Estimates, from a fitted model

Columns: ML-estimated isotropic shear modulus [GPa]; ML-estimated formation enthalpy per atom [eV/atom]; ML-estimated bulk modulus [GPa]; ML-estimated atomic volume Ω [Å³ per atom]; ML-estimated thermal conductivity [W/(cm K)]
Ti$_{0.4}$Co$_{0.6}$ (space group P6$_3$/mmc) | 65, -0.36, 183, 12.68, 0.10
V$_4$Ti$_5$O$_{20}$ | 47.7, -2.83, 92, 12.80, 0.039
P$_2$S$_3$O$_8$ | 12.6, -1.62, 16.3, 15.19, 0.038
BaDy2Si3O10 | 46.8, -3.51, 103, 13.59, 0.018
Rb3FeF6 | 15.2, -2.89, 36.1, 18.20, 0.015
Ag3P | 25.1, 0.03, 81, 17.45, 0.26
Si$_6$As | 58, -0.06, 81, 20.1, 0.17
CdGd$_2$Si$_2$ | 54, -0.70, 81, 21.9, 0.09